Values estimated by a neural network for known or invented materials (not simulated directly)

Q: What does ML-r²SCAN+rVV10 with HSE06 band edges give for Fm3̄m ZrO₂ (111) deposited on Fm3̄m CaF₂ (110), lattice match 3?
A: The VBO (ZrO₂ − CaF₂) is 2.63 eV.

Q: What does ML-r²SCAN+rVV10 with HSE06 band edges give for I-4 Cu2ZnGeTe4(001) on Pnna GeAsSe(001)?
A: The VBO (Cu₂ZnGeTe₄ − GeAsSe) is 1.39 eV.

Q: What does ML-r²SCAN+rVV10 with HSE06 band edges give for P6₃/mmc CuScO₂ (112̄2) deposited on R3̄ BaSnF₆ (112̄0)?
A: The VBO (CuScO₂ − BaSnF₆) is 5.89 eV.

Task: estimate the ML-r²SCAN+rVV10 with HSE06 band edges result for P6₃/mmc SrCuAs (0001) deposited on I4/mmm Cs₂HgO₂ (001).
Answer: VBO (SrCuAs − Cs₂HgO₂) 3.34 eV

Q: What does ML-r²SCAN+rVV10 with HSE06 band edges give for R3̄m NaInS₂ (101̄1) deposited on F4̄3m GaN (111)B?
A: The VBO (NaInS₂ − GaN) is -0.86 eV.

Q: What does ML-r²SCAN+rVV10 with HSE06 band edges give for Cmcm YBO₃ (100) deposited on Cmc2₁ BaZnF₄ (010)?
A: The VBO (YBO₃ − BaZnF₄) is 2.23 eV.

Task: estimate the ML-r²SCAN+rVV10 with HSE06 band edges result for Pmc2₁ ScAlN₂ (100) [wurtzite (11-20)] deposited on I4̄2d CuGaS₂ (110).
Answer: VBO (ScAlN₂ − CuGaS₂) -0.76 eV

Task: estimate the ML-r²SCAN+rVV10 with HSE06 band edges result for R3̄m RbYS₂ (0001) deposited on Pmn2₁ Cu₃PSe₄ (010).
Answer: VBO (RbYS₂ − Cu₃PSe₄) 0.59 eV

Task: estimate the ML-r²SCAN+rVV10 with HSE06 band edges result for P4/nmm SrHBr (001) deposited on P4̄m2 InGaSb₂ (100) [zincblende (110)].
Answer: VBO (SrHBr − InGaSb₂) -2.49 eV

Q: What does ML-r²SCAN+rVV10 with HSE06 band edges give for P3̄m1 MgCl₂ (0001) deposited on R3̄ CaPdF₆ (011̄2)?
A: The VBO (MgCl₂ − CaPdF₆) is 1.16 eV.

Q: What does ML-r²SCAN+rVV10 with HSE06 band edges give for P6₃/mmc Al₅C₃N (0001) deposited on Pnma SrCaSi (001)?
A: The VBO (Al₅C₃N − SrCaSi) is -1.75 eV.

Task: estimate the ML-r²SCAN+rVV10 with HSE06 band edges result for I4̄2m Cu₂ZnGeS₄ (001) deposited on F4̄3m AlP (111)A.
Answer: VBO (Cu₂ZnGeS₄ − AlP) -0.58 eV

Q: What does ML-r²SCAN+rVV10 with HSE06 band edges give for R3̄m NaYS₂ (0001) deposited on R3̄m NaErS₂ (101̄1), lattice match 2 (remark: 4f levels left out)?
A: The VBO (NaYS₂ − NaErS₂) is 0.44 eV.

Q: What does ML-r²SCAN+rVV10 with HSE06 band edges give for I41/amd ZrSiO4(110) on Immm RbO(001)?
A: The VBO (ZrSiO₄ − RbO) is -4.93 eV.

Task: estimate the ML-r²SCAN+rVV10 with HSE06 band edges result for P6₃mc ZnO (112̄0) deposited on Fd3̄m C (100).
Answer: VBO (ZnO − C) -1.45 eV

Task: estimate the ML-r²SCAN+rVV10 with HSE06 band edges result for P63/mmc CuScO2(10-10) on Cmcm InVO4(010).
Answer: VBO (CuScO₂ − InVO₄) 2.61 eV

Task: estimate the ML-r²SCAN+rVV10 with HSE06 band edges result for Pnma Sr2Si(001) on R-3m CuRhO2(01-12).
Answer: VBO (Sr₂Si − CuRhO₂) 1.06 eV

Q: What does ML-r²SCAN+rVV10 with HSE06 band edges give for I4/mcm TlSe (110) deposited on P3̄m1 ZrSe₂ (0001)?
A: The VBO (TlSe − ZrSe₂) is 0.67 eV.

Q: What does ML-r²SCAN+rVV10 with HSE06 band edges give for P2/c InTaO4(110) on F-43m CdTe(110), fit 2?
A: The VBO (InTaO₄ − CdTe) is -2.63 eV.

Task: estimate the ML-r²SCAN+rVV10 with HSE06 band edges result for R-3m Sb2Te3(0001) on F-43m ZnS(100).
Answer: VBO (Sb₂Te₃ − ZnS) 0.61 eV

Q: What does ML-r²SCAN+rVV10 with HSE06 band edges give for I4/mmm KAgO (110) deposited on Fd3̄m Ge (111)?
A: The VBO (KAgO − Ge) is -2.15 eV.

Q: What does ML-r²SCAN+rVV10 with HSE06 band edges give for I4/mmm Na4OI2(001) on Pnma SrY2O4(001)?
A: The VBO (Na₄OI₂ − SrY₂O₄) is 1.03 eV.

Task: estimate the ML-r²SCAN+rVV10 with HSE06 band edges result for P6₃mc BeO (101̄0) deposited on Fm3̄m Na₂S (110).
Answer: VBO (BeO − Na₂S) -2.22 eV

Task: estimate the ML-r²SCAN+rVV10 with HSE06 band edges result for F4̄3m TmNiSb (110) deposited on F4̄3m BN (100) (remark: 4f levels left out).
Answer: VBO (TmNiSb − BN) 2.40 eV

Q: What does ML-r²SCAN+rVV10 with HSE06 band edges give for Fm3̄m CeO₂ (111) deposited on F4̄3m ZnSe (100)?
A: The VBO (CeO₂ − ZnSe) is -2.25 eV.

Q: What does ML-r²SCAN+rVV10 with HSE06 band edges give for P63mc ZnO(10-10) on R-3m Ba3V2O8(01-12)?
A: The VBO (ZnO − Ba₃V₂O₈) is 1.04 eV.

Task: estimate the ML-r²SCAN+rVV10 with HSE06 band edges result for Pmc2₁ InGaN₂ (100) [wurtzite (11-20)] deposited on Pm3̄m CsPbF₃ (100).
Answer: VBO (InGaN₂ − CsPbF₃) -0.16 eV

Task: estimate the ML-r²SCAN+rVV10 with HSE06 band edges result for P4/nmm PbClF(001) on P63/mmc K3P(0001).
Answer: VBO (PbClF − K₃P) -4.01 eV

Task: estimate the ML-r²SCAN+rVV10 with HSE06 band edges result for C2/m Sc2Si2O7(110) on F-43m BeSe(110).
Answer: VBO (Sc₂Si₂O₇ − BeSe) -3.34 eV

Task: estimate the ML-r²SCAN+rVV10 with HSE06 band edges result for Fm3̄m ThO₂ (110) deposited on P2₁2₁2₁ Ag₂SiO₃ (011).
Answer: VBO (ThO₂ − Ag₂SiO₃) -0.88 eV

Task: estimate the ML-r²SCAN+rVV10 with HSE06 band edges result for I-42d CdGeAs2(101) on Fm-3m KCl(100).
Answer: VBO (CdGeAs₂ − KCl) 2.92 eV

Q: What does ML-r²SCAN+rVV10 with HSE06 band edges give for Pnma CaMnO₃ (001) deposited on F4̄3m CdS (110)?
A: The VBO (CaMnO₃ − CdS) is -1.29 eV.